Estimates, from a fitted model

Each compound, then its ML-estimated Poisson's ratio ν
Ho₃TlC: 0.17
NbN₀.₄₇C₀.₄₇: 0.25
Mn₆Ga₁₆Co₇: 0.26
Mg₂Cu₂Hg: 0.32
Au2W: 0.35
In3As: 0.31
Mn2ReB2: 0.24
Ba₃Fe(HfN)₃: 0.28
NiH₆C₆Sb₄: 0.28
HfNb₄CN₄: 0.26
Ba₀.₄₂Ni₄Sb₆.₉₇Sn₅.₀₃: 0.27
Dy2Cd3Cu9P7: 0.31
Cd₀.₉₁Zn₀.₀₉O: 0.35
SrPr₂Al₂O₇: 0.23
Mg₃Ti₂V₂N: 0.24
Cu₃Mg: 0.34
Tl₂B₂S₇: 0.29